All results below come from a machine-learned surrogate that estimates what the named method would give; none is a calculation or measurement. Some random noise has been added.

The ML-estimated r2SCAN+rVV10 prediction for the relaxed adhesion energy (work per area to split the interface, minimized over which surface keeps the impurity) of La(001)/Hf-ended SrHfO3(101) (orthorhombic perovskite structure) with O at 4.5 atoms per nm² between film and substrate (remark: this method failed a lab check: a work of adhesion's change between two substrates) is about 2.0 J/m².
For TiO2-ended BaTiO3(001) (cubic perovskite structure) coated with Cd(0001), with C at a coverage of 0.33 ML at the boundary (remark: not checked against measurements), we find the ML-estimated r2SCAN impurity-modified work of separation to be 0.4 J/m².
If ML-estimated r2SCAN+rVV10 is used for the interface between Ce(111) and C54-type TiSi2(111) containing B at a dose of 5.2e14 cm^-2 (remark: this method has passed no lab check, and failed one on pairs that react), the resulting film-substrate work of separation (including relaxation, with the impurity remaining on the surface where it is more stable) is about 2.7 J/m².
ML-estimated r2SCAN+rVV10 | Al(001) on MoSi2(001) (molybdenum disilicide structure) with 1.3e15 atoms/cm² of Si trapped beneath the film (remark: this method has passed no lab check, and failed one on pairs that react) | work of separation (relaxed, with the impurity staying on whichever surface gives the lower energy) | 2.05 J/m²
Within ML-estimated HSE06, the defect-pair binding energy for Te on the O sublattice and the Se-on-O substitution side by side in orthorhombic Si2N2O (remark: all defects neutral) comes to about -0.40 eV.
Going by ML-estimated r2SCAN, the solute segregation energy (energy with the dopant at its preferred interface site less that with it in the semiconductor) for an interface between CoSi2 and Si(110) containing an extra Ni atom between lattice sites (remark: an idealized interface) should be -1.5 eV.
Modelling an extra C atom between lattice sites at the interface between PtIn2 (relaxed from COD 9009697) and Ge(001) (remark: an idealized interface) with ML-estimated r2SCAN, one finds that the segregation energy (best interface site versus semiconductor bulk, negative values favour pile-up) is -1.7 eV.
In this work, the minimum segregation energy (interface minus semiconductor interior, at the most favourable site) for the LaSi2/SiGe(001) interface with the Mo_i defect (remark: an idealized interface) at the ML-estimated r2SCAN level is -1.4 eV.
Applied to a pair of adjacent defects in Si (Fd-3m) comprising substitutional S and substitutional Mn, ML-estimated HSE06 gives the neutral binding energy (referenced to the two isolated neutral defects, positive if pairing is favoured) as about 2.7 eV.
Next is substitutional As on the Ge site at the plane of contact between Er5Si3 and Ge(111) (remark: an idealized interface), where ML-estimated r2SCAN puts the segregation energy per atom (most stable interface position minus a position inside the semiconductor) at about -2.14 eV.
[ML-estimated HSE06] The neutral binding energy (referenced to the two isolated neutral defects, positive if pairing is favoured) for an interstitial W atom and Br at a site normally held by O side by side in wurtzite BeO is -1.5 eV.
For a system consisting of silicon containing one Na atom in an interstitial position and Fe at an interstitial site as nearest neighbours, the ML-estimated HSE06 pairing energy (isolated neutral defects minus neutral pair, positive if bound) is 0.9 eV.
Turning to the Bi(0001)/MoN-ended δ-MoN-type MoN(11-20) boundary decorated with a sheet density of 3.6e14 Cl atoms per cm² (remark: this method has passed no lab check, and failed one on pairs that react), the ML-estimated r2SCAN+rVV10 work of separation (relaxed separated slabs minus the joined interface, per unit area, with the impurity on its preferred side) amounts to 0.48 J/m2.
At the ML-estimated r2SCAN level, the segregation energy for the Ti2Cu3/Ge(001) interface with a single Ta interstitial (remark: an idealized interface) is about -3.27 eV.
For Zr occupying one Si site directly beside the Ta-on-Ge substitution in SiGe, ordered as zinc blende (the real alloy is random), we find the ML-estimated HSE06 pairing energy (isolated neutral defects minus neutral pair, positive if bound) to be 1.9 eV.
